Calculated results with some random noise added

Crystal  Space group  Case  Theory  Remark  Result
zinc-blende InP  F-43m  Sn on In's site next to a vacancy of P  approximate HSE06  -  binding energy (positive if they attract) (Fermi level at the valence band's top) -0.73 eV
HfSiO4  I41/amd  vacancy of Si next to interstitial H  approximate HSE06  v_Si(-4) may not be converged; v_Si can rearrange into a lower defect  binding energy (positive if they attract) (Fermi level at the conduction band's bottom) -0.79 eV
zircon-type ZrSiO₄  -  defect pair of a Si-site vacancy and H in an interstitial position  approximate HSE06  v_Si can rearrange into a lower defect  binding energy (positive if they attract) (v_Si(-4) + H_i(+1) → v_Si–H_i(-3)) 3.21 eV
anatase TiO₂  -  defect pair of an Al atom occupying a Ti lattice site and a Mg atom occupying a Ti lattice site  approximate HSE06  the host may rearrange around Al_Ti–Mg_Ti(0); the host may rearrange around Mg_Ti(+1)  binding energy (positive if they attract) (Al_Ti(-1) + Mg_Ti(+1) → Al_Ti–Mg_Ti(0)) 1.46 eV
monoclinic ZrO₂  P2₁/c, #14  defect pair of a Ca atom occupying a Zr lattice site and a N atom occupying an O lattice site  approximate HSE06  Ca_Zr–N_O(+5) may not be converged; the host may rearrange around Ca_Zr(0)  binding energy (positive if they attract) (Ca_Zr(0) + N_O(+5) → Ca_Zr–N_O(+5)) 1.24 eV
wurtzite AlN  -  defect pair of an O atom occupying a N lattice site and H in an interstitial position  approximate HSE06  -  binding energy (positive if they attract) (O_N(+1) + H_i(+1) → O_N–H_i(+2)) -0.89 eV
beta-Ga₂O₃  -  defect pair of a Ca atom occupying a Ga lattice site and a Ga-site vacancy  approximate HSE06  Ca_Ga–v_Ga can rearrange into a lower defect; v_Ga can rearrange into a lower defect  binding energy (positive if they attract) (Ca_Ga(-1) + v_Ga(0) → Ca_Ga–v_Ga(-1)) 1.14 eV
3C-GaP  -  defect pair of H in an interstitial position and H in an interstitial position  approximate HSE06  -  binding energy (positive if they attract) (between neutral defects) 3.18 eV
corundum (Al₂O₃)  -  defect pair of a Ga atom occupying an Al lattice site and a La atom occupying an Al lattice site  approximate HSE06  some electrons of Ga_Al(-2) may be the host's own  binding energy (positive if they attract) (Ga_Al(-2) + La_Al(0) → Ga_Al–La_Al(-2)) 0.49 eV
BN  F-43m  Si on B's site next to Si on B's site  approximate HSE06  -  binding energy (positive if they attract) (Fermi level at the conduction band's bottom) 2.18 eV
low quartz (SiO₂)  -  defect pair of a Sn atom occupying a Si lattice site and K in an interstitial position  approximate HSE06  -  binding energy (positive if they attract) (Sn_Si(0) + K_i(+1) → Sn_Si–K_i(+1)) 0.43 eV
wurtzite GaN  P63mc  Be on Ga's site next to Be on Ga's site  approximate HSE06  the host may rearrange around Be_Ga–Be_Ga(+1)  binding energy (positive if they attract) (Be_Ga(0) + Be_Ga(0) + h⁺ → Be_Ga–Be_Ga(+1)) 1.43 eV